Machine-learning estimates, not calculations

SiC in P63mc, Ta migration by the vacancy mechanism, 4H, on C's site, paired with a vacancy of C, charge +2; estimated r2SCAN; migration barrier 5.71 eV
baddeleyite-type HfO2, (Lu_Hf–P_O) defect complex; ML-estimated HSE06; E_bind for Lu_Hf′ + P_O^{•••••} -> (Lu_Hf–P_O)^{••••} (positive means attraction) 1.49 eV
GaAs, (Ga_As–Mn_Ga) defect complex; ML-predicted HSE06; E_bind for n-type limit, EF = Ec (positive means attraction) -0.21 eV
monoclinic ZrO2, (In_Zr–La_Zr) defect complex; ML-predicted HSE06; E_bind for In_Zr^{×} + La_Zr^{×} -> (In_Zr–La_Zr)^{×} (positive means attraction) 1.27 eV
α-quartz SiO2 in P3221, Nb on Si's site next to Y on Si's site; ML-predicted HSE06; E_bind for Nb_Si^{•} + Y_Si^{×} -> (Nb_Si–Y_Si)^{•} (positive means attraction) 0.74 eV
alpha-Al2O3 in R-3c, La on Al's site next to Sc on Al's site; ML-predicted HSE06; E_bind for La_Al^{×} + Sc_Al′′ -> (La_Al–Sc_Al)′′ (positive means attraction) 0.73 eV
AlN, (Hf_Al–Mn_Al) defect complex; ML-estimated HSE06; E_bind for n-type limit, EF = Ec (positive means attraction) 0.4 eV
cubic In2O3, (As_O–C_i) defect complex; ML-HSE06 (remark: shallow levels aren't counted); Ec − ε(3+/+) 0.52 eV
InGaZnO4 in #10, P diffusing interstitially, ordered crystalline, singly negative; ML-predicted r2SCAN; migration barrier 1.02 eV
ZnO, (Ta_Zn–Be_i) defect complex; ML-estimated HSE06 (remark: shallow levels aren't counted); Ec − ε(3+/2+) 0.46 eV
GaN, vacancy-mediated Ta diffusion on the Ga sublattice, singly negative; ML-estimated HSE06; migration barrier 2.78 eV
anatase (TiO2), (As_O–Hf_Ti) defect complex; ML-estimated HSE06; E_bind for neutral defects (positive means attraction) -0.1 eV
Si, (Au_Si–Zn_Si) defect complex; ML-estimated HSE06; E_bind for Au_Si^{•} + Zn_Si^{×} -> (Au_Si–Zn_Si)^{•} (positive means attraction) 1.63 eV
hexagonal La2O3 in P-3m1, P on O's site next to Si on La's site; ML-estimated HSE06 (remark: shallow levels aren't counted); Ec − ε(8+/6+) 4.05 eV